Predictions of a model fitted to DFT for known or invented materials

At the ML-r²SCAN level, Ti$_{7}$SiN$_{8}$ [Fm$\bar{3}$m] shows an unscreened plasma frequency of 5.46 eV.
At the ML-r²SCAN+rVV10 level, Ca$_{9}$In$_{6}$Sb$_{4}$As$_{8}$ [C2/c] shows a bulk modulus of 47.8 GPa.
At the ML-r²SCAN level, CuCrSe4 [P21/c] shows a predicted energy band gap of 0.00 eV.
At the ML-r²SCAN level, Cr$_{2}$Ni$_{3}$Pt$_{3}$ [Pmmm] shows a ΔH$_{f}$ of -0.23 eV atom⁻¹.
At the ML-r²SCAN level, the (110) surface of C11H17ClO2 [P-1] (from the bulk band edges) shows a valence band maximum below the vacuum level of 5.76 eV.
According to ML-HSE06+D3, KGa$_{3}$Ag$_{2}$S$_{6}$ [P2$_{1}$] has a ΔH$_{f}$ of -0.78 eV atom⁻¹.
At the ML-r²SCAN+U and HSE06 level, SrMn$_{3}$(SO$_{4}$)$_{2}$(OH)$_{6}$ [R$\bar{3}$m] shows a total (electronic + ionic) dielectric constant of 9.1.
According to an ML model of the study of a defect (r²SCAN+rVV10, against HSE06's band edges), an interstitial Au atom in Al$_{2}$Si$_{4}$O$_{11}$ [P$\bar{1}$] (remark: further charges may be stable) has a mid-gap defect formation energy in the most favourable chemical-potential limit of 2.54 eV.
According to ML-r²SCAN, Cu2GeTiO6 [R3] has a bulk modulus of 194 GPa.
At the ML-HSE level, Tm on Ca's site in Ba2CaAl2P4 [C2/m] (remark: further charges may be stable; 4f levels left out) shows a (+1/0) donor level above the valence band of 1.00 eV.
According to ML-r²SCAN, Mg3TiNi3O8 [P-1] has a total (electronic + ionic) dielectric constant of 14.8.
At the ML-r²SCAN level, Co$_{2}$Al$_{2}$Si$_{3}$ [Cmcm] shows a ΔH$_{f}$ of -0.29 eV atom⁻¹.
At the ML-r²SCAN level, Nb4Os5Ni [P4/mmm] shows a ΔH$_{f}$ of -0.17 eV atom⁻¹.
At the ML-r²SCAN level, BeAl$_{4}$O$_{7}$ [C2/c] shows an ion-clamped dielectric constant (r²SCAN) of 2.66.
According to ML-r²SCAN+rVV10, monolayer GeS on graphite has an unrelaxed interfacial cleavage energy of 0.33 J m⁻².
According to ML-r²SCAN, the (111) surface of Co2TiPb [Fm-3m] has a surface energy of 1.69 J m⁻².